Estimated by a model fitted to DFT

formula & method & remark & work of separation [J/m2] \\
\hline
ErMg (110) (Pm-3m)/BaTiO$_{3}$ (100) (P4mm) stack & ML-estimated r2SCAN+rVV10 & this method failed a lab check: work of separation & 2.6 \\